Estimates for ideal, clean interfaces

Within surrogate r2SCAN+rVV10, cubic HfC (100)/cubic Fe (100) is found to have an interface separation energy of 2.7 J/m^2.
tetragonal CuAu (110)/hexagonal Nb3Se4 (10-10) was studied in surrogate r2SCAN+rVV10, where its interface separation energy equals 1.5 J/m^2.
I-43m Li3NbO4(110) on I-42d CuInSe2(110) was studied in surrogate r2SCAN+rVV10, where its interface separation energy equals 0.7 J/m^2.
hexagonal ZrB2 (10-11)/hexagonal WSe2 (0001) was studied in surrogate r2SCAN+rVV10 (remark: this method failed a lab check: work of separation), where its interface separation energy equals 0.8 J/m^2.
Within surrogate r2SCAN+rVV10, cubic ScAl3 (100)/orthorhombic SrNbO3 (010) is found to have an interface separation energy of 2.3 J/m^2.
hexagonal Pd2Si (0001)/cubic GaN (111)A was studied in surrogate r2SCAN+rVV10 (remark: this method failed a lab check: work of separation), where its interface separation energy equals 3.4 J/m^2.
orthorhombic Cu3Ge (001)/MAX-phase Ti2GaN (0001) was studied in surrogate r2SCAN+rVV10, where its interface separation energy equals 4.1 J/m^2.
Within surrogate r2SCAN+rVV10, fcc Ac (100)/hexagonal Ru2B3 (10-11) is found to have an interface separation energy of 3.1 J/m^2.
Within surrogate r2SCAN+rVV10, hexagonal CdS (11-20)/rhombohedral RbLuO2 (10-14) is found to have an interface separation energy of 0.7 J/m^2.
hexagonal Re (10-10)/trigonal TiSe2 (0001) was studied in surrogate r2SCAN+rVV10, where its interface separation energy equals 1.7 J/m^2.
a film of Zr (0001) on IrSi (011) was studied in surrogate r2SCAN+rVV10 (remark: this method has passed no lab check, and failed one on pairs that react), where its work of interfacial separation per unit area equals 4.4 J/m^2.
I4/mmm K2HgO2(001) on Fm-3m AgBr(100) was studied in surrogate r2SCAN+rVV10, where its interface separation energy equals 0.3 J/m^2.
hexagonal VB2 (10-12)/C15 PrMg2 (100) was studied in surrogate r2SCAN+rVV10, where its interface separation energy equals 3.8 J/m^2.
orthorhombic Nb3B4 (001)/orthorhombic RuB2 (100) was studied in surrogate r2SCAN+rVV10, where its interface separation energy equals 4.5 J/m^2.
Within surrogate r2SCAN+rVV10, a film of NiAl (110) on MoB (112) (remark: this method has passed no lab check, and failed one on pairs that react) is found to have a work of interfacial separation per unit area of 3.5 J/m^2.
rhombohedral Bi (01-12)/hexagonal Ti2GaC (0001) was studied in surrogate r2SCAN+rVV10, where its interface separation energy equals 3.1 J/m^2.
Within surrogate r2SCAN+rVV10, CrB-type TaB (111)/hexagonal Ho (10-10) is found to have an interface separation energy of 3.6 J/m^2.
rhombohedral Ti5Al2C3 (0001)/cubic LaB6 (111) was studied in surrogate r2SCAN+rVV10, where its interface separation energy equals 3.8 J/m^2.
Within surrogate r2SCAN+rVV10, P4/nmm BiOBr(001) on C2/m Al2O3(100) is found to have an interface separation energy of 0.3 J/m^2.
Within surrogate r2SCAN+rVV10, a film of Na (110) on LiTaO3 (10−10) (remark: this method failed a lab check: a work of adhesion's change between two substrates) is found to have a work of interfacial separation per unit area of 0.8 J/m^2.
Within surrogate r2SCAN+rVV10, rhombohedral MoB2 (10-14)/cubic Pd3Sn (100) is found to have an interface separation energy of 3.5 J/m^2.
Within surrogate r2SCAN+rVV10, rhombohedral Y2C (10-14)/rhombohedral Bi2Te3 (0001) (remark: this method failed a lab check: work of separation) is found to have an interface separation energy of 2 J/m^2.
CsCl-type HoHg (100)/hexagonal SrCuAs (10-10) was studied in surrogate r2SCAN+rVV10 (remark: this method failed a lab check: work of separation), where its interface separation energy equals 1.9 J/m^2.
Within surrogate r2SCAN+rVV10, rhombohedral Bi2Te2S (0001)/wurtz-stannite Cu2HgSiS4 (010) is found to have an interface separation energy of 0.3 J/m^2.
cubic LuRh2 (100)/orthorhombic Ni2Ge (100) was studied in surrogate r2SCAN+rVV10, where its interface separation energy equals 3.4 J/m^2.
Within surrogate r2SCAN+rVV10, tetragonal Mo3B2 (100)/cubic TiC (100) is found to have an interface separation energy of 4.3 J/m^2.
Within surrogate r2SCAN+rVV10, Pnma IrGe(001) on I41/amd TiO2(112) (remark: this method failed a lab check: work of separation) is found to have an interface separation energy of 0.9 J/m^2.
Within surrogate r2SCAN+rVV10, P63/mmc VP(10-10) on Pm-3m YPt3(110) is found to have an interface separation energy of 3.6 J/m^2.
Within surrogate r2SCAN+rVV10, cubic MgAu (111)/cubic NaF (100) (remark: this method failed a lab check: work of separation) is found to have an interface separation energy of 0.5 J/m^2.
Within surrogate r2SCAN+rVV10, I41md NbP(103) on I41md NbAs(101) is found to have an interface separation energy of 2.4 J/m^2.
trigonal Ag2BaS2 (10-11)/rhombohedral SmSI (0001) was studied in surrogate r2SCAN+rVV10, where its interface separation energy equals 0.3 J/m^2.
Within surrogate r2SCAN+rVV10, cubic La (110)/rhombohedral NaInSe2 (01-12) (remark: this method failed a lab check: work of separation) is found to have an interface separation energy of 2.5 J/m^2.